Properties predicted by machine learning for materials that may not exist (not simulated directly).

When Mn$_{3}$V$_{2}$IClF$_{14}$ [No. 174] is calculated with ML-r²SCAN+U (remark: without LO-TO splitting), the highest phonon wavenumber at q = 0 (without LO–TO splitting) is 623 cm-1.

We ran ML-r²SCAN+rVV10 on amorphous Al67P33 oxide (remark: a learned potential made the glass) and found that its tensile modulus is 98 GPa.

We ran ML-r²SCAN+rVV10 on BeAlPTe(11$\bar{2}$0) [No. 160] and found that its E$_{vac}$ − E$_{VBM}$ is 5.59 eV.

We ran ML-r²SCAN+rVV10 on BaGeS3 [P-1] and found that its hole eff. mass is 1.39 m0.